# A fitted model's guesses for possibly hypothetical materials

compound; space group; system; method; remark; result
73.4SiO2·19Y2O3·7.6Ta2O5 glass; -; -; ML-r2SCAN; a learned potential made the glass; energy of formation -3.2 eV per atom
Ba6Li6MgGa3Sn20; R3m, #160; -; ML-r2SCAN; -; bulk modulus B0 38 GPa
82HfO2·18MgO glass; -; -; ML-r2SCAN+rVV10; a learned potential made the glass; material density 8.8 g/cm3
amorphous Ga0.9Pb0.1O1.45 on 4H-SiC; -; -; ML-r2SCAN with hybrid band edges; "a learned potential made the glass; this method failed a lab check"; conduction-band edge of Ga0.9Pb0.1O1.45 above that of 4H-SiC -1.0 eV
chalcopyrite MgSnP2; -; paired Sn-on-Mg and Mg-on-Sn antisites, charge: 0; ML-r2SCAN; -; swap energy ΔE_swap for two nearby atoms 1.1 eV
La0.37Mg0.32Si0.27Sr0.04O0.805N0.433 glass; -; -; ML-r2SCAN; a learned potential made the glass; estimated band gap (tail states included) 2.6 eV
Y5Al2Te; I4/mcm, #140; -; ML-r2SCAN; -; formation energy per atom -0.6 eV per atom
Au; Fm-3m; dilute Mg solute; ML-r2SCAN; -; ΔH_sol (elemental solute reference) -1.6 eV